# A fitted model's guesses for possibly hypothetical materials (not calculations)

Formula; Space group; Functional; Result
V in Al at 700 K; -; ML-DFT (r2SCAN); GB segregation free energy -0.22 eV
BaSr2Bi2; P-3m1; ML-hybrid DFT (HSE06); predicted VBM–CBM gap 1.46 eV
Sn2WOs3(02-21) surface; R-3m, rhombohedral; ML-DFT (r2SCAN); surface energy γ 1.69 J/m^2
Mn2ZnIn2Au(10-10) surface; P6_3/mmc, hexagonal; ML-DFT (r2SCAN); electron work function 4.30 eV
NaSi2N3; Cmc2_1, orthorhombic; ML-PBE0; ΔHf -1.11 eV/atom
Mn5Si6P10Pb4Cl10; R-3m, rhombohedral; ML-r2SCAN+rVV10; average lattice thermal conductivity κL at 300 K without isotope scattering (Boltzmann transport equation, r2SCAN) 2.03 W/mK
ZnSe(110) [F-43m]/PbTiO3(100) [Pm-3m] heterointerface; -; ML-r2SCAN+rVV10 with HSE06 band edges; valence-band edge of the film above that of the substrate 0.96 eV
Li8Cu3RhO12; Fddd; ML-r2SCAN+U; modulus of rigidity 64 GPa